Machine-learning estimates (not calculations):

Calculations on CsCdRhCl6 (space group P312) with ML-r2SCAN+rVV10 yield an energy difference between the first and second conduction bands of 0.04 eV.
With ML-r2SCAN+rVV10, we obtain for C7H12Cl3NO4 (space group P-1) an energy difference between the first and second conduction bands of 0.04 eV.
With ML-r2SCAN meta-GGA, we obtain for Sr2Ca2YF11 (space group P-1) an energy difference between the first and second conduction bands of 0.68 eV.
With ML-r2SCAN+rVV10, we obtain for Pb16H16NO2Ru (space group P-1, no. 2) an energy difference between the first and second conduction bands of 0.43 eV.
Calculations on Ag2HfGeO5 (space group P4/nmm, no. 129) with ML-r2SCAN meta-GGA yield an energy difference between the first and second conduction bands of 2.15 eV.
With ML-r2SCAN+rVV10, we obtain for Sr4OS3 (space group P-1) an energy difference between the first and second conduction bands of 0.28 eV.
With ML-r2SCAN meta-GGA, we obtain for Tl2KSbF6 (space group R3, no. 146) an energy difference between the first and second conduction bands of 0.60 eV.
Calculations on Tl4InSbCl12 (space group P4/mmm, no. 123) with ML-r2SCAN+rVV10 yield an energy difference between the first and second conduction bands of 2.53 eV.
With ML-r2SCAN meta-GGA, we obtain for Sr2PdTiO6 (space group I4/m, no. 87) an energy difference between the first and second conduction bands of 0.17 eV.
With ML-r2SCAN meta-GGA, we obtain for strontium orthotellurate (Sr3TeO6) (space group P2_1/c, no. 14) an energy difference between the first and second conduction bands of 0.41 eV.
Calculations on K2AlLuTe4 (space group P2/m, no. 10) with ML-r2SCAN+rVV10 yield an energy difference between the first and second conduction bands of 0.77 eV.
Calculations on Rb2NaCe2AgSe6 (space group Cmcm) with ML-r2SCAN+rVV10 yield an energy difference between the first and second conduction bands of 0.00 eV.
With ML-r2SCAN+rVV10, we obtain for K2NaRhCl6 (space group P-3m1, no. 164) an energy difference between the first and second conduction bands of 0.24 eV.
With ML-r2SCAN+rVV10, we obtain for CsLiZnBr4 (space group P2_1/m, no. 11) an energy difference between the first and second conduction bands of 0.82 eV.
Calculations on SrCaSn2O6 (space group Pmn21) with ML-r2SCAN meta-GGA yield an energy difference between the first and second conduction bands of 2.51 eV.
With ML-r2SCAN meta-GGA, we obtain for Er3FeAg20Cl32 (space group I-4) an energy difference between the first and second conduction bands of 0.11 eV.
With ML-r2SCAN meta-GGA, we obtain for Be3P2F (space group C2/c, no. 15) an energy difference between the first and second conduction bands of 0.33 eV.
With ML-r2SCAN+rVV10, we obtain for C17H9BrO3 (space group P-1, no. 2) an energy difference between the first and second conduction bands of 0.06 eV.
Calculations on Ba3ScAs3 (space group Pnma, no. 62) with ML-r2SCAN+rVV10 yield an energy difference between the first and second conduction bands of 0.01 eV.
Calculations on K2BiInBr6 (space group R3, no. 146) with ML-r2SCAN+rVV10 yield an energy difference between the first and second conduction bands of 0.00 eV.
With ML-r2SCAN+rVV10, we obtain for CsMg2SeSb (space group P3m1, no. 156) an energy difference between the first and second conduction bands of 0.92 eV.
Calculations on RaMgAsF (space group P4/nmm, no. 129) with ML-r2SCAN meta-GGA yield an energy difference between the first and second conduction bands of 0.43 eV.
Calculations on Na2MgO2 (space group Immm, no. 71) with ML-r2SCAN meta-GGA yield an energy difference between the first and second conduction bands of 3.88 eV.
With ML-r2SCAN+rVV10, we obtain for KInI4 (space group I-4) an energy difference between the first and second conduction bands of 1.01 eV.